# Values estimated by a neural network

At the ML-r2SCAN+rVV10 level, ZnMnTeS [R3m] shows a log moment slope with log volume of 0.15. According to ML-HSE06, MgMnTe2 [P-4m2] has a predicted band gap with spin-orbit coupling of 2.92 eV. According to ML-r2SCAN+rVV10, the WO3(001)/TiN(001) interface has a spacing of 1.86 Å. At the ML-r2SCAN shifted to the HSE06 gap with spin–orbit coupling level, CsCdSbBr6 [P312] shows a birefringence at long wavelengths of 0.0240.